Values estimated by a neural network for possibly hypothetical materials.

[ML-r2SCAN+rVV10] CrAsO4 [Pbcn], (111) surface: ionisation energy = 6.6 eV
[ML-r2SCAN+rVV10] Na3AgTe2 [R-3c], (10-11)-oriented surface: ionisation energy = 4.1 eV
[ML-r2SCAN+rVV10] In8GaAs9 [I-4m2], (1 0 0)-oriented surface: ionisation energy = 5.1 eV
[ML-r2SCAN] Gd2SeTe2 [P-3m1], (10-11) surface: ionisation energy = 5.4 eV
[ML-r2SCAN+rVV10] Ga3GeH3C5N6 [Pmn21], (1 2 0)-oriented surface: ionisation energy = 5.7 eV
[ML-r2SCAN] TaAlO4 [P-1], (1 -2 0)-oriented surface: ionisation energy = 7.2 eV
[ML-r2SCAN] Ca7In2Se10 [P-1], (010) surface: ionisation energy = 5.2 eV
[ML-r2SCAN+rVV10] CdGaAlSe4 [I-4], (100) surface: ionisation energy = 6.2 eV
[ML-r2SCAN+rVV10] LiAl5S8 [C2], (100) surface: ionisation energy = 6.4 eV
[ML-r2SCAN+rVV10] InAgCl3 [P1], (001) surface: ionisation energy = 6.8 eV
[ML-r2SCAN+rVV10] ZnCd2Te2S [Cmc21], (1 0 0)-oriented surface: ionisation energy = 5.8 eV
[ML-r2SCAN+rVV10] Fe2HfSe4 [C2/m], (2 0 1)-oriented surface: ionisation energy = 5.1 eV
[ML-r2SCAN] K2Zn3SiP4 [Ibam], (0 0 1)-oriented surface: ionisation energy = 1.8 eV
[ML-r2SCAN] Gd2MgHfO6 [P21/c], (0 2 1)-oriented surface: ionisation energy = 6.0 eV
[ML-r2SCAN] ScAlN2 [Pna21], (1 0 0)-oriented surface: ionisation energy = 4.3 eV
[ML-PBEsol] NH3 (azane) [Pnnm], (0 1 0)-oriented surface: ionisation energy = 5.6 eV
[ML-r2SCAN] Li2Ni3AlO6 [C2], (0 0 1)-oriented surface: ionisation energy = 3.8 eV
[ML-r2SCAN] Na3Y4AgSe4S4 [Cm], (0 0 1)-oriented surface: ionisation energy = 4.1 eV
[ML-r2SCAN] KBaLuWO6 [F-43m], (1 0 0)-oriented surface: ionisation energy = 4.3 eV
[ML-r2SCAN] Ca2Ti3O8 [P63mc], (10-10) surface: ionisation energy = 6.4 eV
[ML-r2SCAN+U+rVV10] K2CoP4O12 [C2/m], (1 0 0)-oriented surface: ionisation energy = 5.4 eV
[ML-r2SCAN] RhSnF5 [P212121], (1 1 0)-oriented surface: ionisation energy = 6.8 eV
[ML-r2SCAN] BaSrO2 [I41/amd], (0 0 1)-oriented surface: ionisation energy = 3.2 eV
[ML-r2SCAN+rVV10] Rb3CeBi2S6 [C2/m], (0 0 1)-oriented surface: ionisation energy = 1.7 eV
[ML-r2SCAN+rVV10] Rh3Se4NF4 [P21/c], (1 0 0)-oriented surface: ionisation energy = 6.0 eV
[ML-r2SCAN+rVV10] As2O3 (diarsenic trioxide) [P21/c], (0 1 0)-oriented surface: ionisation energy = 6.2 eV
[ML-PBEsol] TiP2Se6 [Fdd2], (1 0 0)-oriented surface: ionisation energy = 5.8 eV
[ML-r2SCAN+U+rVV10] V3O4 [R-3m], (0 0 1)-oriented surface: ionisation energy = 4.6 eV
[ML-r2SCAN+rVV10] CaY2IrO6 [P21/c], (1 0 -2)-oriented surface: ionisation energy = 3.3 eV
[ML-r2SCAN+U] LiGdMnO3 [Cmcm], (0 1 1)-oriented surface: ionisation energy = 4.0 eV
[ML-r2SCAN] Tm3Sb5O12 [I-43m], (100) surface (remark: 4f levels left out): ionisation energy = 5.2 eV
[ML-r2SCAN] zircon-type NbBO4, (1 0 1)-oriented surface: ionisation energy = 7.4 eV